formula	space group	method	result
C13H12O4	P21	ML-r²SCAN	high-frequency dielectric constant 2.86
Cd2Sb2O7	R3m	ML-r2SCAN and HSE06	high-frequency dielectric constant 4.04
KTlGeSe4	I-4	ML-r²SCAN	optical dielectric constant calculated with r2SCAN 6.19
AlSiP	Pmn21	ML-HSE	high-frequency dielectric constant 8.7
CaGd2O4	Fd-3m	ML-HSE	high-frequency dielectric constant 3.44
Fe5O8	C2/m	ML-HSE	high-frequency dielectric constant 6.14
Cs2HfSnTe4	Pbcm	ML-r²SCAN	optical dielectric constant calculated with r2SCAN 8.1
RbGa(SeO4)2	P-3	ML-r²SCAN	optical dielectric constant calculated with r2SCAN 2.74
ScV3O6	P-62m	ML-r2SCANh	high-frequency dielectric constant 6.14
Ra4Sr2Hf5TiO18	Amm2	ML-r²SCAN	optical dielectric constant calculated with r2SCAN 4.45
CaZnY2O5	C2	ML-r²SCAN	high-frequency dielectric constant 3.98
BaTi5O11	P-4m2	ML-r²SCAN	high-frequency dielectric constant 5.29
Na2BiInS4	P2/c	ML-r²SCAN	high-frequency dielectric constant 6.97
AmNbO2(SeO3)2	Cmce	ML-HSE	high-frequency dielectric constant 3.95
Na2PtO2	Immm	ML-HSE	high-frequency dielectric constant 3.91
Cu2Ga2Ge4O13	P21/m	ML-r2SCAN and HSE06	high-frequency dielectric constant 3.18
Zn2AlNbO6	P-1	ML-r²SCAN	optical dielectric constant calculated with r2SCAN 4.35
KMnMoO4F	C2/c	ML-r2SCANh	high-frequency dielectric constant 2.92
Ba2Ca4Si3Se6S5	I41/acd	ML-r²SCAN	optical dielectric constant calculated with r2SCAN 5.29
AuSbS2	C2/c	ML-HSE	high-frequency dielectric constant 7.38
KBrO3	R3m	ML-r²SCAN	high-frequency dielectric constant 2.75
RaNiF5	P212121	ML-HSE	high-frequency dielectric constant 2.69
AcCuOS	Cmmm	ML-r²SCAN	optical dielectric constant calculated with r2SCAN 6.40
K3Ba9TaH12S19	P-1	ML-HSE	high-frequency dielectric constant 3.67